{"formula": "VCoSi on AlP(110)", "xc": "ML-r2SCAN with HSE06 band edges", "remark": "this method failed a lab check", "hole barrier [eV]": 1.55}
{"formula": "Li5Nd4Si4O16F", "sg": "I-4", "case": "at 300 K", "xc": "ML-r2SCAN", "four phonon percent of heat carrying phonons scattering": 9.1}
{"formula": "Be(0001) deposited on WO3(−101) (monoclinic tungsten trioxide structure)", "xc": "ML-r2SCAN+rVV10", "remark": "this method failed a lab check", "work of adhesion (at most twice the metal's surface energy) [J/m²]": 0.88}
{"formula": "Mg8Cr4Ga2FeSi2", "sg": "P4/mmm, tetragonal", "xc": "ML-r2SCAN", "least unscreened plasma energy over polarisations [eV]": 2.25}